rhombohedral RBBF (No. 155) | ML-r2SCAN | static dielectric constant: 4.8
monoclinic SnSe10S4 (No. 5) | ML-r2SCAN and r2SCAN+rVV10 | static dielectric constant: 9
tetragonal Y4InN5 (No. 87) | ML-r2SCAN and HSE06 | static dielectric constant: 57
KNaAu2O4 (P21) | ML-r2SCAN+U and HSE06 | static dielectric constant: 7